Within ML-r2SCAN+rVV10, MgBeSe2 (space group P2/m) is found to have a volume of 20 Å³ per atom.
Within ML-r²SCAN, Y$_2$Co$_{51}$Pt$_4$C$_6$ (space group P4$_2$/m, tetragonal) is found to have a transport spin polarization of 59 %.
Pm-3m HoTl(100) on I41/a BaAu2O4(100) was studied in ML-r2SCAN+rVV10 with HSE06 band edges (remark: this method failed a lab check; 4f levels left out), where its p-type Schottky barrier equals 2.1 eV.
Within ML-r²SCAN, Be$_2$TeSe (space group I$\bar{4}$2d, tetragonal) is found to have a specific heat c$_v$ at 298 K of 0.36 kJ/(kg K).
Within ML-r²SCAN, Mg$_6$Nb$_4$Al$_{23}$Zn$_{10}$Pt$_3$ (space group C2/m, monoclinic) is found to have a minimum plasma energy ħω_p of 2.1 eV.
Within ML-r2SCAN+rVV10 and r2SCAN, Al$_2$SbAs (space group I$\bar{4}$2d, tetragonal) is found to have a max. energy harvesting FoM of 0.1 GPa.
wurtz-stannite Li$_2$CdGeO$_4$ was studied in ML-r2SCAN+U, where its electron DOS effective mass equals 0.4 m₀.
Within ML-r²SCAN, La3Ti4Ga4Ir6 (space group Cmmm) is found to have a real part of the dielectric function at 633 nm of 6.